Estimates, from a fitted model

For each compound: ML-estimated band gap [eV]; ML-estimated bulk modulus [gigapascals]; ML-estimated Debye temperature [K]
Ga1.94Cu0.06S2.9 | 2.76, 48.6, 313
Ga0.938In0.062As0.1Sb0.9 | 0.63, 57, 269
Mn2Ba4S4I5 | 2.90, 30.1, 166
Co0.2Fe0.8S | 0.74, 79, 325
CoScO3 | 1.72, 215, 616
Eu2SrGe2Se6O | 1.95, 40.4, 202
ordered K0.5Li3.5GeO4 | 5.81, 67, 546
Sr3Se3BrO8 | 4.32, 48.7, 282